At the ML-r²SCAN level, ScZrInB3 in I4mm shows a bare plasma frequency ωpl of 3.91 eV.
At the ML-r2SCAN with hybrid band edges level, the Sr0.7Ga0.3O1.15/InGaSb2 heterojunction (remark: a learned potential made the glass; this method failed a lab check) shows a conduction band offset (Sr0.7Ga0.3O1.15 relative to InGaSb2) of 2.11 eV.
According to ML-r2SCAN+rVV10 with HSE06 band edges, Zn(0001)/andalusite-structured Al2SiO5(101) has a Schottky barrier to the conduction band of 2.52 eV.
At the ML-r²SCAN level, the (331) surface of MnB3As4 in P-43m shows a surface energy of 0.81 J m-2.
At the ML-r2SCAN+rVV10 with HSE06 band edges level, a cubic LuIr2(111) contact to orthorhombic Ba2ZnBi2(010) (remark: this method failed a lab check) shows a Schottky barrier to the conduction band of 0.18 eV.
According to ML-r²SCAN, ScLaAg2 in Fm-3m, #225 has a bulk resistivity at room temperature of 41.8 μΩ·cm.
At the ML-r²SCAN level, the (001) surface plane of Li2MgSnS4 in P-42m, #111 (from the bulk band edges) shows an ionization energy of 5.45 eV.
According to ML-PBEsol, K2VAsO6 in C2/m, #12 has a shear modulus of elasticity of 20.7 GPa.
According to ML-r²SCAN, Ba15HfZn7Pt2 in P4/mmm, #123 has a shear modulus of elasticity of 10.6 GPa.
According to ML-HSE06, SrSiI6·2H2O in C2/m, #12 has an estimated Eg of 3.02 eV.
At the ML-r²SCAN level, Co2NiAl3 in P4/mmm, #123 shows a bare plasma frequency ωpl of 4.63 eV.
According to ML-r²SCAN, crystalline Nb3PtN4 on amorphous HfO2 with 4.5 O/nm² between them (remark: a learned potential made the glass) has a work of separation with slabs frozen at the interface geometry of 4.26 J m-2.